Neural-network predictions for real and hypothetical materials (not first-principles results):

When Pu2ZrNi12Pd2 (P-3m1) is calculated with ML-r²SCAN, the interband part of Im ε(ω) at a photon energy of 1.25 eV is 42.6.